Predictions of a model fitted to DFT

compound  symmetry  theory  effective hole mass [m_0]
Ni3O14Y4Zr  Pmna  ML-r2SCAN+U  2.26
Li2CrCl4  C2/c  ML-r2SCAN+U  9.0